Machine-learning estimates, not calculations

Calculations on the V_Zr defect adjacent to the P_O substitutional defect in monoclinic ZrO2 with ML-predicted HSE06 (remark: shallow levels aren't counted) yield a +3/-1 charge-state transition energy above the VBM of 2.82 eV.
With estimated HSE06, we obtain for S substituting for C beside Mg replacing a Si atom in 4H-SiC (remark: shallow levels aren't counted) a +1/0 ionization level above the VBM of 0.34 eV.
Calculations on C on Hf's site next to Lu on Hf's site in monoclinic HfO2 with ML-estimated HSE06 (remark: shallow levels aren't counted) yield an energy of the -3/-5 transition above the valence band top of 5.27 eV.
Calculations on the Ga_Al-Li_Al complex in α-Al2O3 with ML-predicted HSE06 yield a charge-conserving binding energy for Ga_Al(0) + Li_Al(-1) → Ga_Al–Li_Al(-1) of 0.08 eV.